At the ML-DFT-r2SCAN level, the Ga–In antisite pair in Ac2 Ga3 In1 P14 in No. 5 (charge: 0) shows an energy to exchange two nearby atoms of 0.55 eV. According to ML-DFT-r2SCAN, the Mo–Tl antisite pair in Mo5 Tl3 in No. 140 (charge: 0) has an energy to exchange two nearby atoms of 1.81 eV. At the ML-DFT-r2SCAN level, Si and Hf on each other's sites in HfSi3 in I4/mmm (charge: 0) shows an energy to exchange two nearby atoms of 2.91 eV. According to ML-DFT-r2SCAN, the Hf–Zr antisite pair in Hf3 Nb1 P5 Zr6 in No. 71 (charge: 0) has an energy to exchange two nearby atoms of -0.01 eV. At the ML-DFT-r2SCAN level, the Pt–U antisite pair in Al1 Pt1 U1 in No. 189 (charge: 0) shows an energy to exchange two nearby atoms of 3.00 eV. According to ML-DFT-r2SCAN, Sc and Sb on each other's sites in ScHfSb in I4/mmm (charge: 0) has an energy to exchange two nearby atoms of 2.98 eV. According to ML-r2SCAN+rVV10, Ga and Te on each other's sites in Ga2Te5 in Cc (charge: 0) has an energy to exchange two nearby atoms of 1.92 eV. At the ML-DFT-r2SCAN level, Al and Gd on each other's sites in GdAlO3 in Pnma (charge: 0) shows an energy to exchange two nearby atoms of 5.27 eV.